# Machine-learning estimates for possibly hypothetical materials (not simulated directly)

ML-r2SCAN run on Cl3NbO6Ta2 (space group Pnma) finished: T_Debye = 321 K
ML-r2SCAN run on AlB12N2 (space group Cm) finished: T_Debye = 1036 K
ML-r²SCAN+rVV10 run on GeSe3V (space group P21/m) finished: T_Debye = 234 K
ML-r2SCAN run on Ag2GeS2Se (space group Cmc21) finished: T_Debye = 189 K
ML-r²SCAN+rVV10 run on Te4Tl2TmY (space group R-3m) finished: T_Debye = 177 K
ML-r²SCAN+rVV10 run on BaSnTe2 (space group P21/c) finished: T_Debye = 136 K
ML-r2SCAN run on BaSi(PO4)2 (space group C2/m) finished: T_Debye = 567 K
ML-r2SCAN run on Ti2Fe2Ge2B3Au3 (space group C2/m) finished: T_Debye = 331 K
ML-r²SCAN+rVV10 run on ZnInAlTeSe3 (space group P1) finished: T_Debye = 230 K
ML-r²SCAN+rVV10 run on Ag2MnAlS4 (space group Cmcm) finished: T_Debye = 212 K
ML-r2SCAN run on Al2Ba2Te5 (space group R-3m) finished: T_Debye = 142 K
ML-r2SCAN run on Ba2CuNaO4 (space group P4/mmm) finished: T_Debye = 351 K
ML-r2SCAN run on LiPrSn (space group P63mc) finished: T_Debye = 291 K
ML-r2SCAN run on KNbS5Sn (space group P-1) finished: T_Debye = 220 K
ML-r²SCAN+rVV10 run on Li15Nb2S20V3 (space group P-42m) finished: T_Debye = 254 K
ML-r2SCAN run on CaMg2Bi2Pd2 (space group P3112) finished: T_Debye = 211 K
ML-r2SCAN run on Ge2La2N2NiRh (space group Pmm2) finished: T_Debye = 375 K
ML-r²SCAN+rVV10 run on As10K4Pt5Sr6 (space group Pmmm) finished: T_Debye = 230 K
ML-r2SCAN run on FeSi2Ti2 (space group Immm) finished: T_Debye = 616 K
ML-r2SCAN run on Al8CeCu3Pd (space group I4/mmm) finished: T_Debye = 489 K
ML-r2SCAN run on CuFeNd2Sn2 (space group Pmm2) finished: T_Debye = 263 K
ML-r2SCAN run on Rh3Sc2Ta (space group P4/mmm) finished: T_Debye = 316 K
ML-r2SCAN run on Co4Rh3V (space group P4/mmm) finished: T_Debye = 450 K
ML-r2SCAN run on F9Fr3O9Sc4Zr3 (space group P2/c) finished: T_Debye = 373 K